{"compound": "Dy₃Au₄Zn₂", "space_group": "#38", "method": "ML-DFT-r2SCAN", "elastic shear modulus [GPa]": 28.1}
{"compound": "HoTaGe₂", "space_group": "#63", "method": "ML-DFT-r2SCAN", "elastic shear modulus [GPa]": 62}
{"compound": "CuHf₃N₃Se₂", "space_group": "#166", "method": "ML-DFT-r2SCAN", "elastic shear modulus [GPa]": 62}
{"compound": "AlNb4Te8", "space_group": "R3m", "method": "ML-r²SCAN+rVV10", "elastic shear modulus [GPa]": 34.6}
{"compound": "Y2NbNi2As4Ru", "space_group": "I-4m2", "method": "ML-DFT-r2SCAN", "elastic shear modulus [GPa]": 48.5}
{"compound": "Sr₂AlSi", "space_group": "#20", "method": "ML-DFT-r2SCAN", "elastic shear modulus [GPa]": 26.5}
{"compound": "W₅TeO₁₈", "space_group": "#147", "method": "ML-r²SCAN+U", "elastic shear modulus [GPa]": 72}
{"compound": "V₆PRh", "space_group": "#200", "method": "ML-DFT-r2SCAN", "elastic shear modulus [GPa]": 110}
{"compound": "Zr₃OSe₅", "space_group": "#8", "method": "ML-r²SCAN+rVV10", "elastic shear modulus [GPa]": 24.3}
{"compound": "double perovskite Gd₂MgIrO₆", "method": "ML-DFT-r2SCAN", "elastic shear modulus [GPa]": 73}
{"compound": "ZrCoSc₂", "space_group": "#123", "method": "ML-DFT-r2SCAN", "elastic shear modulus [GPa]": 46.6}
{"compound": "CaZr₃BiN₆", "space_group": "#164", "method": "ML-DFT-r2SCAN", "elastic shear modulus [GPa]": 71}